Machine-learning estimates, not calculations

CoAl(110) on a C(110) (diamond type) substrate by ML-r2SCAN+rVV10 (remark: this method failed its lab check) -> work of separation W_sep 4.72 J/m²
hexagonal K3Bi(10-10) deposited on hexagonal WS2(0001) by ML-r2SCAN+rVV10 -> work of separation W_sep 0.3 J/m²
orthorhombic CoB(001) deposited on hexagonal Dy(10-10) by ML-r2SCAN+rVV10 -> work of separation W_sep 3.82 J/m²
Os(0001) on a delafossite-structured PtCoO2(11−20) substrate by ML-r2SCAN+rVV10 (remark: this method has passed no lab check, and failed one on pairs that react) -> work of separation W_sep 3.04 J/m²
Pm-3m YbIn(100) on I4/mmm Gd2BiO2(103) by ML-r2SCAN+rVV10 -> work of separation W_sep 1.36 J/m²
hexagonal TaS2(0001) deposited on cubic CaS(100) by ML-r2SCAN+rVV10 (remark: this method failed a lab check: work of separation) -> work of separation W_sep 0.42 J/m²
Zr(0001) on a rock salt-structured KBr(001) substrate by ML-r2SCAN+rVV10 (remark: this method failed a lab check: a work of adhesion's change between two substrates) -> work of separation W_sep 0.65 J/m²
A15 Cr3Si(110) deposited on body-centered tetragonal In(001) by ML-r2SCAN+rVV10 -> work of separation W_sep 3.13 J/m²
Pnma Ni2Si(001) on I4/mmm CsAuCl3(001) by ML-r2SCAN+rVV10 (remark: this method failed a lab check: work of separation) -> work of separation W_sep 0.48 J/m²
cubic YZn(100) deposited on orthorhombic SrRuO3(010) by ML-r2SCAN+rVV10 -> work of separation W_sep 5.35 J/m²
tetragonal Hf2Si(101) deposited on cubic CaSe(100) by ML-r2SCAN+rVV10 (remark: this method failed a lab check: work of separation) -> work of separation W_sep 1.23 J/m²
C2/c Cu6Sn5(110) on Pm-3m ScPt3(100) by ML-r2SCAN+rVV10 -> work of separation W_sep 3.42 J/m²
cubic YPd3(100) deposited on antiperovskite K3AuO(110) by ML-r2SCAN+rVV10 (remark: this method failed a lab check: work of separation) -> work of separation W_sep 0.94 J/m²
orthorhombic SrCaSi(001) deposited on hexagonal GaS(0001) by ML-r2SCAN+rVV10 -> work of separation W_sep 0.79 J/m²
Pm-3m VIr3(111) on Fm-3m Na2S(111) by ML-r2SCAN+rVV10 (remark: this method failed a lab check: work of separation) -> work of separation W_sep 0.56 J/m²
Fm-3m Ni(110) on I-42d CuInTe2(110) by ML-r2SCAN+rVV10 (remark: this method failed a lab check: work of separation) -> work of separation W_sep 2.35 J/m²
hexagonal YB2(10-11) deposited on wolframite InNbO4(110) by ML-r2SCAN+rVV10 (remark: this method failed a lab check: work of separation) -> work of separation W_sep 2.22 J/m²
P63/mmc Lu(10-11) on P6/mmm ScB2(11-20) by ML-r2SCAN+rVV10 -> work of separation W_sep 3.58 J/m²
Li(110) on a Fe2P-structured Pd2Si(10−11) substrate by ML-r2SCAN+rVV10 (remark: this method has passed no lab check, and failed one on pairs that react) -> work of separation W_sep 2.3 J/m²
trigonal CaMg2N2(0001) deposited on matlockite-type PbBrF(001) by ML-r2SCAN+rVV10 -> work of separation W_sep 0.29 J/m²
P-3m1 Ni2In3(0001) on P63mc PbI2(0001) by ML-r2SCAN+rVV10 (remark: this method failed a lab check: work of separation) -> work of separation W_sep 0.31 J/m²
cubic YZn(110) deposited on tetragonal CuGaS2(101) by ML-r2SCAN+rVV10 (remark: this method failed a lab check: work of separation) -> work of separation W_sep 1.98 J/m²
oP10-CrB4(100) deposited on tetragonal Sr2ZnN2(001) by ML-r2SCAN+rVV10 (remark: this method failed a lab check: work of separation) -> work of separation W_sep 2.59 J/m²
P63/mmc PtSb(10-10) on P-3m1 Ni2In3(10-10) by ML-r2SCAN+rVV10 -> work of separation W_sep 1.83 J/m²